None of the values below was calculated or measured; each is a machine-learned estimate of what the named method would yield. Some random noise has been added.

Applied to a single As atom replacing Ge directly beside an extra Zn atom between lattice sites in SiGe (F-43m), ML-predicted HSE06 gives the neutral-state binding energy as 0.3 eV.
The table lists the ML-predicted HSE06 neutral complex binding energy for a pair of adjacent defects in SiGe (F-43m) comprising Au on the Si sublattice and In occupying one Ge site as about 1.05 eV.
Note on an interstitial Pt atom and one vanadium atom in an interstitial position side by side in silicon: pair binding strength (energy by which the neutral pair lies below its separate neutral constituents) with ML-predicted HSE06 is 1.2 eV.
Modelling Cu substituting for Si and the Cr_i defect in adjacent positions in the Si lattice with ML-predicted HSE06, one finds that the pair dissociation energy (energy needed to split the neutral pair into isolated neutral defects) is 2.5 eV.
The table lists the ML-predicted HSE06 incremental binding energy (separate cluster and interstitial minus the combined complex, all neutral) for a single Au interstitial bound to a single GaV defect in Ge (Fd-3m) as 4.42 eV.
Entry for the defect in silicon made by adding an extra Nb atom between lattice sites to a dopant-vacancy complex of composition Ga3V: ML-predicted HSE06 interstitial detachment energy (cost of moving the added interstitial far from the cluster, all species neutral) = 1.9 eV.
The interstitial-to-cluster binding energy for the Mo_i defect attached to the SeV cluster in Ge (remark: all defects neutral), according to ML-predicted HSE06, is 2.7 eV.
